# Neural-network predictions for possibly hypothetical materials

When Ta3Be on amorphous ZrO2 with 4.5 O/nm² between them is calculated with ML-r²SCAN (remark: a learned potential made the glass), the rigid work of separation is 3.48 J m-2.
We ran ML-r2SCAN+rVV10 on Pmn21 Cu2HgSiSe4(010) on F-43m InAs(110) (remark: this method failed a lab check) and found that its work of separation is 0.43 J m-2.
We ran ML-r2SCAN+rVV10 on C:H glass (42 at.% H, density 1.823 g/cm³) (remark: a learned potential made the glass) and found that its Young's modulus is 119 GPa.
When La2Ni3 on top of 3C-SiC(110) is calculated with ML-r²SCAN, the interfacial energy is 1.26 J m-2.
We ran an ML model of a learned potential on SiTaMgON glass (27.5 at.% Si, 7.7 at.% Ta, 1.5 at.% Mg, 38.6 at.% O and 24.7 at.% N) and found that its density is 3.92 g/cm^3.
When Lu10MgZrGe20Ir10 in Fm-3m is calculated with ML-r²SCAN, the shear modulus μ is 55 GPa.
When amorphous Hf55Zr29Al16 oxynitride with 31% N is calculated with ML-r2SCAN+rVV10 (remark: a learned potential made the glass), the Young's modulus is 158 GPa.
We ran an ML model of the study of a defect (r2SCAN, against HSE06's band edges) on a Na interstitial in Mg15ZrSi16O48 in Cmm2 (remark: further charges may be stable) and found that its E_f(defect) at EF = (EV + EC)/2 for the most favorable chemical potentials is 4.14 eV.